Values estimated by a neural network for real and hypothetical materials.

ML-r2SCAN meta-GGA run on Ir (Fm-3m), dilute Rh solute finished: solution enthalpy referenced to the pure solute element = -0.09 eV